Neural-network predictions for known or invented materials (not simulated directly).

InZr2S3 (space group P-6m2) by ML-r2SCAN meta-GGA -> elastic constant C44 18.6 GPa
Ti5In2Pd (space group I4/mmm) by ML-r2SCAN meta-GGA -> elastic constant C44 77.3 GPa
MgScSi2Au4 (space group P1) by ML-r2SCAN meta-GGA -> elastic constant C44 40.7 GPa
BaZnGaMo2 (space group I4mm) by ML-r2SCAN meta-GGA -> elastic constant C44 34.7 GPa
Sc3Fe6Zn2 (space group Im-3m) by ML-r2SCAN meta-GGA -> elastic constant C44 62.0 GPa
Ca4Ag3Zn (space group Pmm2) by ML-r2SCAN meta-GGA -> elastic constant C44 20.1 GPa
AgScTiO4 (space group Imma) by ML-r2SCAN meta-GGA -> elastic constant C44 53.2 GPa
Sr3RhN3 (space group P63/m) by ML-r2SCAN meta-GGA -> elastic constant C44 38.8 GPa
YMg4Sn (space group P-62m) by ML-r2SCAN meta-GGA -> elastic constant C44 28.7 GPa
TbNiSi3 (space group I4mm) by ML-r2SCAN meta-GGA -> elastic constant C44 80.2 GPa
ScAlV6 (space group P4/mmm) by ML-r2SCAN meta-GGA -> elastic constant C44 57.8 GPa
Na9ScSe6 (space group Pa-3) by ML-r2SCAN meta-GGA -> elastic constant C44 12.7 GPa
Sc6Zn4Ga17Ir3Pd3 (space group P4/mmm) by ML-r2SCAN meta-GGA -> elastic constant C44 59.4 GPa
Lu2Mo3Si4 (space group Pnma) by ML-r2SCAN meta-GGA -> elastic constant C44 112.2 GPa
TiNbCr4 (space group F-43m) by ML-r2SCAN meta-GGA -> elastic constant C44 89.1 GPa
La2MgIr2Al (space group Immm) by ML-r2SCAN meta-GGA -> elastic constant C44 21.3 GPa
Tb2Y3Mn8Nb (space group Pm) by ML-r2SCAN meta-GGA -> elastic constant C44 44.0 GPa
Mg3Pd13 (space group P4/mmm) by ML-r2SCAN meta-GGA -> elastic constant C44 71.4 GPa
Y3Al2Si4 (space group C2/m) by ML-r2SCAN meta-GGA -> elastic constant C44 60.5 GPa
CaSn4O8 (space group P21212) by ML-r2SCAN+U -> elastic constant C44 37.7 GPa
Cu2MnIn2Se5 (space group Cm) by ML-r2SCAN meta-GGA -> elastic constant C44 27.5 GPa
Ca12WO20 (space group I23) by ML-r2SCAN meta-GGA -> elastic constant C44 39.0 GPa
Hf6Fe2P3Te (space group C2/m) by ML-r2SCAN meta-GGA -> elastic constant C44 94.6 GPa
Cs2GeOSeS (space group C2/m) by ML-r2SCAN+rVV10 -> elastic constant C44 7.3 GPa
ZrCl4 (space group P42/m) by ML-r2SCAN meta-GGA -> elastic constant C44 9.1 GPa
CaP2O6 (space group Cc) by ML-r2SCAN meta-GGA -> elastic constant C44 30.2 GPa
Sc2Cu2C (space group R-3m) by ML-r2SCAN meta-GGA -> elastic constant C44 30.3 GPa
C4H10ClTmO3 (space group P21) by ML-r2SCAN+rVV10 -> elastic constant C44 12.2 GPa
Ta8NbPt2 (space group C2/m) by ML-r2SCAN meta-GGA -> elastic constant C44 85.8 GPa
Y21Ni8Bi3O4 (space group P4mm) by ML-r2SCAN meta-GGA -> elastic constant C44 37.0 GPa
Ta5VPt2 (space group P-4m2) by ML-r2SCAN meta-GGA -> elastic constant C44 85.5 GPa
La6BiAs2Te3 (space group C2/m) by ML-r2SCAN+rVV10 -> elastic constant C44 58.6 GPa